Q: What does ML-r²SCAN on a learned potential's paths give for Ag diffusion via vacancies in Ag2CdSiSe2S2 (space group C2, #5) (ion charge: 1, path: the easiest)?
A: The barrier height for migration is 0.40 eV.

Task: estimate the ML-HSE06 on a learned potential's paths result for Zn migration by the interstitial mechanism in ZnAl3SnP5 (space group P1) (charge: 2, path: the easiest).
Answer: barrier height for migration 0.68 eV

Task: estimate the ML-r²SCAN on a learned potential's paths result for H diffusion via vacancies in C4H8Br2O2Zn (space group P21/c, #14) (ion charge: 2, path: the easiest).
Answer: barrier height for migration 0.55 eV

Task: estimate the ML-HSE06 on a learned potential's paths result for diffusion of interstitial Te in Ba3Sn3Te7O (space group I212121, #24) (path: the easiest).
Answer: barrier height for migration 0.44 eV

Task: estimate the ML-r²SCAN on a learned potential's paths result for S migration by the vacancy mechanism in Dy2SGe4O12 (space group P-1) (charge: 2, path: the easiest).
Answer: barrier height for migration 2.22 eV

Q: What does ML-r²SCAN on a learned potential's paths give for Ga diffusion via vacancies in Dy2GaNi4O12 (space group P-1, #2) (ion charge: 2, path: the easiest)?
A: The barrier height for migration is 1.88 eV.

Q: What does ML-r²SCAN on a learned potential's paths give for Fe diffusion via vacancies in V2Fe4Si5 (space group Ibam, #72) (path: the easiest)?
A: The barrier height for migration is 1.94 eV.

Q: What does ML-r²SCAN on a learned potential's paths give for Ni diffusion via vacancies in Sc2HfNi3 (space group Cmmm, #65) (path: the easiest)?
A: The barrier height for migration is 1.08 eV.